Estimated by a model fitted to DFT

Q: What does ML-predicted HSE06 give for the P_{Al}-I_{O} associate in corundum (aluminium oxide)?
A: The E_b (Fermi energy at mid-gap, energy cost of separating the pair) is -0.22 eV.

Task: estimate the surrogate HSE06 result for the V_{O}-Be_{Hf} associate in monoclinic hafnium dioxide (P2_1/c, No. 14).
Answer: E_b ((Be_{Hf}–V_{O})^{0} formed from Be_{Hf}^{-2} + V_{O}^{+2}, energy cost of separating the pair) 2.28 eV

Task: estimate the surrogate HSE06 result for the Na_{i}-H_{i} associate in 2H-molybdenum(IV) sulfide.
Answer: E_b ((H_{i}–Na_{i})^{+2} formed from H_{i}^{+1} + Na_{i}^{+1}, energy cost of separating the pair) -0.32 eV

Q: What does ML-HSE06 give for the Cl_{i}-P_{N} associate in sinoite (disilicon dinitride oxide) (remark: shallow levels aren't counted)?
A: The E(0/-1) - E_VBM is 2.8 eV.

Q: What does ML-estimated HSE06 give for the Mg_{Hf}-Ge_{Hf} associate in HZO (Pc, No. 7) (an ordered alloy) (remark: shallow levels aren't counted)?
A: The E_CBM - E(0/-2) is 4.2 eV.

Task: estimate the ML-HSE06 result for Hf on Ga's site next to Mo on Ga's site in β-Ga2O3 (C2/m) (remark: shallow levels aren't counted).
Answer: E(+3/+2) - E_VBM 1.69 eV

Q: What does ML-HSE06 give for O on Si's site next to Se on Si's site in diamond cubic Si (Fd-3m)?
A: The E_b (Fermi energy at the valence band edge, energy cost of separating the pair) is 1.49 eV.

Q: What does estimated HSE06 give for C-vacancy-assisted migration of C-site Zn in silicon carbide (F-43m, No. 216) (3C, doubly positive)?
A: The migration barrier is 5.4 eV.

Task: estimate the estimated HSE06 result for the Ta_{Zr}-P_{Zr} associate in monoclinic zirconium oxide (P2_1/c, No. 14).
Answer: E_b ((P_{Zr}–Ta_{Zr})^{+3} formed from P_{Zr}^{+2} + Ta_{Zr}^{+1}, energy cost of separating the pair) -0.03 eV

Q: What does estimated r2SCAN give for migration of the Ru interstitial in dicopper oxide (Pn-3m, No. 224) (cuprite, doubly positive)?
A: The migration barrier is 1.32 eV.

Q: What does ML-HSE06 give for the F_{i}-Sc_{In} associate in IGZO (P2/m, No. 10) (an ordered alloy)?
A: The E_b ((Sc_{In}–F_{i})^{+1} formed from Sc_{In}^{0} + F_{i}^{+1}, energy cost of separating the pair) is 0.38 eV.

Task: estimate the estimated HSE06 result for Nb on Mg's site next to interstitial H in MgO (Fm-3m).
Answer: E_b ((Nb_{Mg}–H_{i})^{-1} formed from Nb_{Mg}^{0} + H_{i}^{-1}, energy cost of separating the pair) 0.84 eV

Q: What does surrogate HSE06 give for the Na_{i}-Na_{i} associate in diamond (carbon) (remark: shallow levels aren't counted)?
A: The E(+2/0) - E_VBM is 4.46 eV.

Task: estimate the ML-HSE06 result for O on As's site next to interstitial Cl in zinc-blende GaAs (F-43m).
Answer: E_b ((O_{As}–Cl_{i})^{+2} formed from O_{As}^{+1} + Cl_{i}^{+1}, energy cost of separating the pair) 0.68 eV

Task: estimate the ML-HSE06 result for Au on Ge's site next to B on Ge's site in diamond-cubic Ge (Fd-3m) (remark: shallow levels aren't counted).
Answer: E(+1/0) - E_VBM 0.02 eV

Q: What does surrogate HSE06 give for Pd migration by the interstitial mechanism in ZrSiO4 (I41/amd) (zircon-type, charge +1)?
A: The migration barrier is 0.37 eV.

Task: estimate the ML-predicted r2SCAN result for Zr migration by the interstitial mechanism in CdTe (F-43m) (zinc-blende, charge +4).
Answer: migration barrier 1.55 eV

Task: estimate the ML-estimated HSE06 result for the Cu_{i}-Cr_{i} associate in cubic scandium(III) oxide (remark: shallow levels aren't counted).
Answer: E(+2/+1) - E_VBM 3.79 eV

Q: What does ML-estimated r2SCAN give for Fe migration by the interstitial mechanism in GeO2 (P42/mnm) (rutile, charge +2)?
A: The migration barrier is 0.62 eV.

Q: What does estimated HSE06 give for the V_{Ti}-W_{Ti} associate in rutile (titania)?
A: The E_b ((W_{Ti}–V_{Ti})^{-3} formed from W_{Ti}^{+1} + V_{Ti}^{-4}, energy cost of separating the pair) is 0.45 eV.

Q: What does ML-r2SCAN give for migration of the Cr interstitial in gallium(III) nitride (doubly positive)?
A: The migration barrier is 1.46 eV.

Task: estimate the ML-HSE06 result for the Mn_{W}-As_{Se} associate in 2H-tungsten diselenide.
Answer: E_b ((As_{Se}–Mn_{W})^{-1} formed from As_{Se}^{-1} + Mn_{W}^{0}, energy cost of separating the pair) -0.03 eV

Q: What does ML-estimated HSE06 give for the F_{i}-F_{i} associate in zinc(II) selenide (remark: shallow levels aren't counted)?
A: The E(0/-2) - E_VBM is 0.9 eV.

Task: estimate the estimated HSE06 result for Ge on Ti's site next to interstitial H in tetragonal SrTiO3 (I4/mcm).
Answer: E_b (Fermi energy at the conduction band edge, energy cost of separating the pair) -0.03 eV

Q: What does ML-HSE06 give for the Mg_{Si}-Ga_{Si} associate in beta-silicon nitride?
A: The E_b ((Ga_{Si}–Mg_{Si})^{+1} formed from Ga_{Si}^{0} + Mg_{Si}^{0} + h⁺, energy cost of separating the pair) is 0.53 eV.

Q: What does ML-estimated HSE06 give for the Fe_{Y}-C_{Y} associate in cubic yttrium(III) oxide (remark: shallow levels aren't counted)?
A: The E(-2/-4) - E_VBM is 4.91 eV.

Q: What does ML-r2SCAN give for migration of the Ga interstitial in zinc(II) sulfide (F-43m, No. 216) (zinc-blende, triply positive)?
A: The migration barrier is 1.34 eV.

Task: estimate the ML-predicted HSE06 result for a defect pair of a B vacancy and Cu substituting for B in c-boron nitride (remark: shallow levels aren't counted).
Answer: E_CBM - E(+1/0) 5.28 eV

Q: What does surrogate HSE06 give for the Zn_{Al}-C_{N} associate in aluminum nitride?
A: The E_b ((C_{N}–Zn_{Al})^{-1} formed from C_{N}^{0} + Zn_{Al}^{-1}, energy cost of separating the pair) is 0.51 eV.

Q: What does surrogate HSE06 give for the C_{Si}-As_{Ge} associate in zincblende SiGe (an ordered alloy)?
A: The E_b ((As_{Ge}–C_{Si})^{-1} formed from As_{Ge}^{+1} + C_{Si}^{0} + 2 e⁻, energy cost of separating the pair) is 0.19 eV.

Q: What does ML-HSE06 give for the N_{O}-B_{In} associate in cubic indium sesquioxide?
A: The E_b ((B_{In}–N_{O})^{-1} formed from B_{In}^{0} + N_{O}^{-1}, energy cost of separating the pair) is 0.28 eV.

Task: estimate the ML-HSE06 result for the Zr_{In}-B_{In} associate in indium(III) phosphide.
Answer: E_b ((B_{In}–Zr_{In})^{+1} formed from B_{In}^{0} + Zr_{In}^{+1}, energy cost of separating the pair) -0.02 eV